Machine-learning estimates, not calculations

| formula | method | remark | ideal work of separation [J/m^2] |
|---|---|---|---|
| PrH2(111) grown on CaO(100) | estimated r2SCAN+rVV10 | this method failed a lab check: work of separation | 0.6 |
| Al(110) grown on MgSiAs2(110) | estimated r2SCAN+rVV10 | this method failed a lab check: work of separation | 1 |
| Al(001)/rock salt-type HfC(001) interface | estimated r2SCAN+rVV10 | this method has passed no lab check, and failed one on pairs that react | 2.2 |
| Fm-3m Co2MnGa(110) on Immm Ti3B4(001) | estimated r2SCAN+rVV10 | - | 3.8 |
| R-3c InBO3(10-14) on R-3 MgTiO3(10-14) | estimated r2SCAN+rVV10 | - | 1.8 |
| PtF4(010) grown on hexagonal GaN(10-10) | estimated r2SCAN+rVV10 | - | 1.4 |
| Pm-3m MgPd(100) on Fd-3m LuIr2(100) | estimated r2SCAN+rVV10 | - | 3.3 |
| P-31m Ta2N(10-10) on P-31c Ti6O(10-10) | estimated r2SCAN+rVV10 | - | 6 |
| NiB(010) grown on B13C2(01-15) | estimated r2SCAN+rVV10 | - | 2.6 |
| AuZn(110) grown on hexagonal CdS(10-10) | estimated r2SCAN+rVV10 | this method failed a lab check: work of separation | 0.9 |
| HfRu(100) grown on CdF2(111) | estimated r2SCAN+rVV10 | this method failed a lab check: work of separation | 3 |
| LiRhO2(10-14) grown on Te(10-10) | estimated r2SCAN+rVV10 | - | 1 |
| Hf3Si2(100) grown on LaPb3(100) | estimated r2SCAN+rVV10 | - | 2.3 |
| TiC(100) grown on KNdS2(10-14) | estimated r2SCAN+rVV10 | this method failed a lab check: work of separation | 0.7 |
| NbGa3(112) grown on TaGe2(10-11) | estimated r2SCAN+rVV10 | - | 2.4 |
| I41md NbAs(001) on P43212 ZnP2(001) | estimated r2SCAN+rVV10 | this method failed a lab check: work of separation | 2.2 |